Rough figures, taken from calculations and perturbed at random

We ran approximate HSE06 on As on N's site next to Zn on Ga's site in wurtzite GaN (P63mc) (remark: As_N–Zn_Ga can rearrange into a lower defect) and found that its binding energy (positive if they attract) (As_N(0) + Zn_Ga(-1) → As_N–Zn_Ga(-1)) is -0.11 eV.
When a defect pair of a nitrogen vacancy and a scandium-on-aluminum substitution in AlN is calculated with approximate HSE06, the binding energy (positive if they attract) (Fermi level at mid-gap) is 0.27 eV.
When a defect pair of a silicon-on-nitrogen antisite defect and a magnesium-on-silicon substitution in beta-Si3N4 is calculated with approximate HSE06, the binding energy (positive if they attract) (Mg_Si(-2) + Si_N(-1) → Mg_Si–Si_N(-3)) is -1.02 eV.
We ran approximate HSE06 on Hf on Al's site next to Hf on Al's site in alpha-Al2O3 (R-3c) (remark: some electrons of Hf_Al–Hf_Al(-3) may be the host's own; some electrons of Hf_Al(-2) may be the host's own) and found that its binding energy (positive if they attract) (Hf_Al(-2) + Hf_Al(-1) → Hf_Al–Hf_Al(-3)) is 1.77 eV.
We ran approximate HSE06 on Sn on Si's site next to interstitial Li in α-quartz SiO2 (P3221) and found that its binding energy (positive if they attract) (Fermi level at the valence band's top) is 0.27 eV.
We ran approximate HSE06 on a defect pair of a zirconium-on-indium substitution and a hafnium-on-indium substitution in c-In2O3 and found that its binding energy (positive if they attract) (Hf_In(+1) + Zr_In(+1) → Hf_In–Zr_In(+2)) is -0.46 eV.
We ran approximate HSE06 on a defect pair of an yttrium-on-hafnium substitution and a nitrogen-on-oxygen substitution in monoclinic HfZrO4 (Pc) (alloy in an ordered configuration) (remark: N_O–Y_Hf(+1) is lower with its parts further apart) and found that its binding energy (positive if they attract) (N_O(+2) + Y_Hf(-1) → N_O–Y_Hf(+1)) is 0.11 eV.
We ran approximate HSE06 on a defect pair of a boron-on-silicon substitution and an aluminum-on-silicon substitution in sinoite (Si2N2O) and found that its binding energy (positive if they attract) (Al_Si(-1) + B_Si(0) → Al_Si–B_Si(-1)) is 0.34 eV.
When a defect pair of a sodium-on-tin substitution and a sodium-on-tin substitution in alpha-SnO (P4/nmm) is calculated with approximate HSE06, the binding energy (positive if they attract) (Fermi level at the valence band's top) is 0.37 eV.
We ran approximate HSE06 on a defect pair of a boron vacancy and a silicon-on-arsenic substitution in cubic BAs (F-43m) and found that its binding energy (positive if they attract) (Si_As(-1) + v_B(-1) → Si_As–v_B(-2)) is -0.18 eV.
When F on O's site next to Ti on Zr's site in monoclinic ZrO2 (P21/c) is calculated with approximate HSE06, the binding energy (positive if they attract) (F_O(+1) + Ti_Zr(-1) → F_O–Ti_Zr(0)) is 0.76 eV.
We ran approximate HSE06 on a defect pair of an aluminum-on-zinc substitution and a silver-on-zinc substitution in cubic ZnS and found that its binding energy (positive if they attract) (between neutral defects) is 2.81 eV.
We ran approximate HSE06 on a defect pair of a substitutional indium dopant and a substitutional carbon dopant in Si and found that its binding energy (positive if they attract) (C_Si(0) + In_Si(0) → C_Si–In_Si(0)) is 1.16 eV.
We ran approximate HSE06 on a defect pair of a titanium-on-silicon substitution and a sulfur-on-carbon substitution in 4H-SiC and found that its binding energy (positive if they attract) (S_C(0) + Ti_Si(0) → S_C–Ti_Si(0)) is 1.57 eV.
We ran approximate HSE06 on a defect pair of an arsenic-on-silicon substitution and an arsenic-on-silicon substitution in zinc-blende SiGe (alloy in an ordered configuration) (remark: As_Si–As_Si can rearrange into a lower defect) and found that its binding energy (positive if they attract) (As_Si(+1) + As_Si(+1) + e⁻ → As_Si–As_Si(+1)) is -0.11 eV.
We ran approximate HSE06 on a defect pair of an interstitial hydrogen atom and a silver-on-cadmium substitution in CdTe and found that its binding energy (positive if they attract) (between neutral defects) is 1.92 eV.
We ran approximate HSE06 on a defect pair of an interstitial hydrogen atom and a lanthanum-on-hafnium substitution in o-HfO2 (Pca21) and found that its binding energy (positive if they attract) (La_Hf(-1) + H_i(+1) → La_Hf–H_i(0)) is 0.55 eV.
When O on P's site next to interstitial H in zinc-blende GaP (F-43m) is calculated with approximate HSE06, the binding energy (positive if they attract) (O_P(+1) + H_i(+1) → O_P–H_i(+2)) is 0.43 eV.
We ran approximate HSE06 on B on Mg's site next to a vacancy of Mg in MgO (Fm-3m) and found that its binding energy (positive if they attract) (between neutral defects) is 6.69 eV.